Within ML-r2SCAN and r2SCAN+rVV10, monoclinic C8H6Cl2Cu2N4 (No. 14) is found to have a highest polar longitudinal frequency of 3064 cm-1.

Within ML-r2SCAN and PBEsol+U, orthorhombic RaSiSe3 (No. 62) is found to have a highest polar longitudinal frequency of 490 cm-1.